A machine-learned model estimated all of the following values to approximate the stated functional; they are not calculations or measurements. Some random noise has been added.

Using estimated HSE06, we find that the neutral binding energy (referenced to the two isolated neutral defects, positive if pairing is favoured) for the nearest-neighbour pair of vanadium at a site normally held by Ge and a single Nb atom replacing Ge in Ge (Fd-3m) is 1.00 eV.
In the case of the Re/Si(001) heterointerface hosting a single C interstitial (remark: an idealized interface), the segregation energy (best interface site versus semiconductor bulk, negative values favour pile-up) from estimated r2SCAN is about -3.2 eV.
In this work, the defect-defect binding energy for Li substituting for Ge immediately neighbouring one W atom in place of a host Si atom in SiGe, ordered as zinc blende (the real alloy is random) (remark: all defects neutral) at the estimated HSE06 level is 2.3 eV.
Applied to F occupying one O site as a nearest neighbour of Ga occupying one Zr site in monoclinic ZrO2, estimated HSE06 gives the pair binding energy (neutral charge states, negative if unbound) as 4.8 eV.
In this work, the relaxed work of separation (impurity left on the energetically preferred surface) for a layer of Pt3Sn(111) on a substrate of MgF2(101) (rutile structure) with H at an areal density of 3.0 nm^-2 sandwiched between them (remark: this method failed a lab check: a work of adhesion's change between two substrates) at the estimated r2SCAN+rVV10 level is 0.68 J/m².
When the nearest-neighbour configuration of one Sb atom in place of a host Si atom and Se at a site normally held by Si in Si is treated with estimated HSE06, the binding energy (neutral pair relative to its separate neutral parts, positive if bound) is 0.29 eV.
Evaluating the segregation energy (final minus initial energy as the dopant leaves the semiconductor interior for the best interface site) for interstitial W at the interface of NiGa on SiGe(110) (remark: an idealized interface) with estimated r2SCAN gives -2.7 eV.
At the estimated HSE06 level, the binding energy (separated minus paired, all defects neutral) for interstitial S in the first coordination shell of the Co-on-Cu substitution in Cu2O is 2.61 eV.
Here the neutral-pair binding energy for one Ni atom in place of a host Ge atom as a nearest neighbour of the Au interstitial in germanium is given by estimated HSE06 as 1.07 eV.
If you need the energy of segregation (dopant at the optimal interface site minus dopant in the semiconductor) for interstitial S at the plane of contact between ScIr (relaxed from COD 1537629) and Si(110) (remark: an idealized interface), estimated r2SCAN gives -3.50 eV.
